Values estimated by a neural network for materials that may not exist

| crystal | functional | remark | CBO (second layer − the first layer) [eV] |
|---|---|---|---|
| In$_x$Ga$_{1-x}$As (x = 0.4375)/Al$_x$Ga$_{1-x}$Sb (x = 0.1875) heterostructure, (001) orientation, at the in-plane lattice constant of GaSb | ML-HSE06 with spin–orbit coupling | this method failed a lab check | 0.96 |
| Hg$_x$Cd$_{1-x}$S (x = 0.5625)/AlSb heterostructure, (001) orientation, at the in-plane lattice constant of InP | ML-HSE06 with spin–orbit coupling | this method failed a lab check | 1.31 |
| In$_{0.875}$Ga$_{0.125}$As$_{0.5625}$Sb$_{0.4375}$/Al$_{0.875}$Ga$_{0.125}$As$_{0.3125}$Sb$_{0.6875}$ heterostructure, (001) orientation, at the in-plane lattice constant of AlAs$_{0.875}$Sb$_{0.125}$ | ML-HSE06 with spin–orbit coupling | this method failed a lab check | 0.55 |
| Si$_{1-x}$Ge$_x$ (x = 0.1875)/Si$_{1-x}$Ge$_x$ (x = 0.5625) heterostructure, (001) orientation, at the in-plane lattice constant of Si$_{0.28125}$Ge$_{0.71875}$ | ML-HSE06 with spin–orbit coupling | this method failed a lab check | 0.36 |